Estimates, from a fitted model

# ML-estimated direct gap E_g^d [electron volts]; ML-estimated bulk modulus [GPa]; ML-estimated formation enthalpy [eV/atom]; ML-estimated highest phonon frequency [cm^-1]
Sn0.19Ge0.81S: 1.48, 35.6, -0.38, 328
Pb0.5Sr0.5Sn0.995Mn0.005O3: 3.91, 159, -2.11, 753
GeS0.78O0.22: 1.82, 31.6, -0.52, 580
Y2Fe2Si2Cl2O9: 2.99, 95, -2.81, 986
AgMoTe2 (Pm, no. 6): 0.36, 52, -0.21, 260
Cu2SnSe2S2: 0.84, 62, -0.36, 333
Cd0.31Mn0.69Te: 2.11, 36.7, -0.51, 192
Y2Te3: 0.96, 39.1, -1.61, 178
Ge0.39Sr0.61S: 2.70, 44.6, -1.58, 329
Na3NdH8S7: 3.81, 17.5, -0.77, 2172
SbIrN: 1.27, 205, -0.07, 642
ScAgS2: 2.65, 69, -1.43, 342
Zn2.73Al0.1764Ga0.0036N2: 1.84, 150, -0.24, 679
La2SiC7N10: 4.72, 64, -0.40, 2089
TiCa0.13Sr0.87O3: 3.71, 170, -3.47, 696
MoNCl: 2.21, 57, -0.80, 752
Fe5S2I6: 1.59, 19.8, -0.42, 402
Li9Si6N11: 5.82, 123, -1.18, 985
GaO: 3.84, 95, -1.99, 635
Cs2KBiBr1.7I4.3: 2.63, 11.6, -1.26, 158
ZnRb2SiS4: 4.50, 22.3, -1.29, 585
ordered TlCrTe0.5S1.5: 1.12, 52, -0.65, 336
SnO0.5Te0.5: 0.85, 33.7, -0.78, 384
Ge0.36Sn0.64Te: 0.34, 34.0, -0.29, 128